Approximate values from a learned model for known or invented materials.

ML-r2SCAN with HSE06 band edges predicts that Sm on Pt's site in PtIn6Ge2O9 (space group Fm-3m) (remark: further charges may be stable; 4f levels left out) has a (0/-1) level relative to the valence band maximum of 1.84 eV.

ML-r2SCAN with HSE06 band edges gives a Li$_\text{Sr}$ center in SnCaSr (space group No. 62) (remark: further charges may be stable) a (0/-1) level relative to the valence band maximum of 0.00 eV.

ML-r2SCAN with HSE06 band edges gives a B$_\text{Si}$ center in Al$_{2}$Si$_{2}$O$_{7}$ (space group No. 15) (remark: further charges may be stable) a (0/-1) level relative to the valence band maximum of 2.02 eV.

ML-DFT-HSE06 gives a Li$_\text{Be}$ center in Be$_{3}$Si$_{2}$GeAs$_{3}$P$_{3}$ (space group No. 2) (remark: further charges may be stable) a (0/-1) level relative to the valence band maximum of 0.05 eV.

ML-DFT-HSE06 gives F on S's site in Na2PbS2 (space group P-3m1) (remark: further charges may be stable) a (0/-1) level relative to the valence band maximum of 2.15 eV.

ML-DFT-HSE06 predicts that a N$_\text{O}$ center in Y$_{2}$O$_{2}$S (space group No. 164) (remark: further charges may be stable) has a (0/-1) level relative to the valence band maximum of 1.12 eV.

ML-DD-RSH-CAM predicts that a Ni$_\text{Y}$ center in VYO$_{4}$ (space group No. 63) (remark: further charges may be stable) has a (0/-1) level relative to the valence band maximum of 1.90 eV.

ML-r2SCAN with HSE06 band edges predicts that a Li$_\text{Zn}$ center in Au$_{2}$ZnF$_{8}$ (space group No. 14) (remark: further charges may be stable) has a (0/-1) level relative to the valence band maximum of 1.36 eV.

ML-r2SCAN with HSE06 band edges gives a Li$_\text{Mg}$ center in ZnMgSeS (space group No. 160) (remark: further charges may be stable) a (0/-1) level relative to the valence band maximum of 0.53 eV.

ML-DFT-HSE06 predicts that a Tc$_\text{Ta}$ center in TaNaF$_{6}$ (space group No. 148) (remark: further charges may be stable) has a (0/-1) level relative to the valence band maximum of 4.99 eV.

ML-DFT-HSE06 predicts that a Mg$_\text{Sn}$ center in SnMg$_{2}$GeN$_{4}$ (space group No. 31) (remark: further charges may be stable) has a (0/-1) level relative to the valence band maximum of 0.78 eV.

ML-r2SCAN with HSE06 band edges predicts that a Si$_\text{P}$ center in orthorhombic CdP$_{2}$ (remark: further charges may be stable) has a (0/-1) level relative to the valence band maximum of 0.67 eV.

ML-DFT-HSE06 predicts that a V$_\text{As}$ center in Co$_{5}$Ti$_{4}$As$_{5}$ (space group No. 82) (remark: further charges may be stable) has a (0/-1) level relative to the valence band maximum of 1.09 eV.

ML-DD-RSH-CAM predicts that Li on Sr's site in SrBi2Nb2O9 (space group Cmc21) (remark: further charges may be stable) has a (0/-1) level relative to the valence band maximum of 1.35 eV.

ML-DFT-HSE06 gives a Cl$_\text{O}$ center in γ-Ca$_{2}$GeO$_{4}$ (remark: further charges may be stable) a (0/-1) level relative to the valence band maximum of 4.24 eV.

ML-r2SCAN with HSE06 band edges predicts that a Sc$_\text{Be}$ center in BeCN$_{2}$ (space group No. 119) (remark: further charges may be stable) has a (0/-1) level relative to the valence band maximum of 3.42 eV.

ML-DFT-HSE06 predicts that a H$_\text{i}$ center in NbTaLi$_{2}$O$_{6}$ (space group No. 146) (remark: further charges may be stable) has a (0/-1) level relative to the valence band maximum of 4.64 eV.

ML-DFT-HSE06 predicts that a N$_\text{O}$ center in AlSr$_{2}$BaO$_{4}$F (space group No. 140) (remark: further charges may be stable) has a (0/-1) level relative to the valence band maximum of 2.66 eV.

ML-r2SCAN with HSE06 band edges predicts that a Ni$_\text{Si}$ center in wurtzite-stannite ZnCu$_{2}$SiS$_{4}$ (remark: further charges may be stable) has a (0/-1) level relative to the valence band maximum of 0.68 eV.

ML-DFT-HSE06 predicts that a Nb$_\text{Mo}$ center in MoAl$_{2}$O$_{6}$ (space group No. 136) (remark: further charges may be stable) has a (0/-1) level relative to the valence band maximum of 0.32 eV.

ML-DFT-HSE06 predicts that a C$_\text{O}$ center in Ba$_{3}$Te$_{2}$O$_{9}$ (space group No. 194) (remark: further charges may be stable) has a (0/-1) level relative to the valence band maximum of 3.44 eV.

ML-DFT-HSE06 predicts that an Al$_\text{Ge}$ center in MgAg$_{2}$GeSe$_{4}$ (space group No. 82) (remark: further charges may be stable) has a (0/-1) level relative to the valence band maximum of 0.07 eV.

ML-r2SCAN with HSE06 band edges predicts that a V$_\text{Sb}$ center in NbSrSbO$_{6}$ (space group No. 163) (remark: further charges may be stable) has a (0/-1) level relative to the valence band maximum of 2.31 eV.

ML-DD-RSH-CAM gives N on O's site in AgCd2AlO4 (space group I-42m) (remark: further charges may be stable) a (0/-1) level relative to the valence band maximum of 2.22 eV.